At the ML-r2SCAN+rVV10 level, Sr(111)/O-terminated PtCoO2(0001) (remark: this method failed a lab check) shows a work of interfacial separation per unit area of 3.8 J/m².
According to ML-r2SCAN+rVV10, RuAl(110)/quartz-type SiO2(0001) (remark: this method failed a lab check) has a work of interfacial separation per unit area of 0.3 J/m².
At the ML-r2SCAN+rVV10 level, La(001)/NaTaO3(001) (remark: this method failed a lab check) shows a work of interfacial separation per unit area of 1.8 J/m².
According to ML-r2SCAN+rVV10, Os(0001)/Mg2SiO4(100) (remark: this method failed a lab check) has a work of interfacial separation per unit area of 1.0 J/m².
According to ML-r2SCAN+rVV10, Ir(001)/ZnTiO3(0001) (remark: this method failed a lab check) has a work of interfacial separation per unit area of 1.3 J/m².
At the ML-r2SCAN+rVV10 level, Cd(0001)/MgO(001) (remark: this method failed a lab check) shows a work of interfacial separation per unit area of 0.5 J/m².
According to ML-r2SCAN+rVV10, Ir(001)/TiC(001) (remark: this method failed a lab check) has a work of interfacial separation per unit area of 4.1 J/m².
At the ML-r2SCAN+rVV10 level, La(001)/Ta2O5(100) (remark: this method failed a lab check) shows a work of interfacial separation per unit area of 2.2 J/m².
According to ML-r2SCAN+rVV10, RuAl(110)/Ta2O5(111) (remark: this method failed a lab check) has a work of interfacial separation per unit area of 1.3 J/m².
According to ML-r2SCAN+rVV10, Tl(0001)/KCl(001) (remark: this method failed a lab check) has a work of interfacial separation per unit area of 0.2 J/m².
According to ML-r2SCAN+rVV10, Pb(111) on PdSi(011) (MnP structure) (remark: this method failed a lab check) has a work of interfacial separation per unit area of 1.4 J/m².
At the ML-r2SCAN+rVV10 level, Ce(001) on ZrO2(101) (tetragonal zirconia structure) (remark: this method failed a lab check) shows a work of interfacial separation per unit area of 1.8 J/m².
According to ML-r2SCAN+rVV10, Al3Sc(111)/PtCoO2(11−20) (remark: this method failed a lab check) has a work of interfacial separation per unit area of 3.4 J/m².
According to ML-r2SCAN+rVV10, Ce(111)/LaAlO3(11−20) (remark: this method failed a lab check) has a work of interfacial separation per unit area of 1.7 J/m².
At the ML-r2SCAN+rVV10 level, Co(0001)/Bi2O3(010) (remark: this method failed a lab check) shows a work of interfacial separation per unit area of 1.0 J/m².
At the ML-r2SCAN+rVV10 level, Re(0001)/Ta2C(01−12) (remark: this method failed a lab check) shows a work of interfacial separation per unit area of 4.3 J/m².